formula & space group & functional & result \\
\hline
Ag2Bi2O2SeS & P4mm & ML-DFT (r2SCAN) & high-frequency dielectric constant ε$_{∞}$ (r2SCAN) 10.3 \\
monoclinic HfGe$_{2}$O$_{6}$ & C2/c & ML-hybrid DFT (HSE06) & electronic contribution to the dielectric constant 3.09 \\
monoclinic RbLaPdO$_{3}$ & C2/m & ML-DFT (r2SCAN) & electronic contribution to the dielectric constant 4.96 \\
rhombohedral CdInSbTe & R3m & ML-HSEsol & electronic contribution to the dielectric constant 10.1 \\
orthorhombic Sr$_{4}$Sn$_{2}$Se$_{9}$ & Pbam & ML-r2SCAN and r2SCAN+rVV10 & electronic contribution to the dielectric constant 7.06 \\
monoclinic KAs(ClO$_{4}$)$_{2}$ & C2/m & ML-r2SCAN+U and HSE06 & electronic contribution to the dielectric constant 2.44 \\
K8NbAl2AsO12 & Pm & ML-DFT (r2SCAN) & high-frequency dielectric constant ε$_{∞}$ (r2SCAN) 2.66 \\
Zn3W2O9 & P21/m & ML-DFT (r2SCAN) & high-frequency dielectric constant ε$_{∞}$ (r2SCAN) 3.30 \\